AlGaAs (Al content 18.75%)/In0.375Al0.1875Ga0.4375As0.5P0.5 on a (001) Si0.84Ge0.16 substrate / ML-HSE06 + spin-orbit coupling (remark: this method failed a lab check) / conduction-band offset (In0.375Al0.1875Ga0.4375As0.5P0.5 minus Al0.1875Ga0.8125As): -0.04 eV
Ge/SiGe (Ge content 50%) on a (001) Si0.75Ge0.25 substrate / ML-HSE06 + spin-orbit coupling (remark: this method failed a lab check) / conduction-band offset (Si0.5Ge0.5 minus Ge): -0.21 eV
InGaAs (In content 62.5%)/Zn0.1875Cd0.1875Mg0.625S0.3125Se0.6875 on a (001) InP substrate / ML-HSE06 + spin-orbit coupling (remark: this method failed a lab check) / conduction-band offset (Zn0.1875Cd0.1875Mg0.625S0.3125Se0.6875 minus In0.625Ga0.375As): 0.82 eV
HgCdS (Hg content 50%)/CdMgS (Cd content 12.5%) on a (001) Si0.5Ge0.5 substrate / ML-HSE06 + spin-orbit coupling (remark: this method failed a lab check) / conduction-band offset (Cd0.125Mg0.875S minus Hg0.5Cd0.5S): 1.69 eV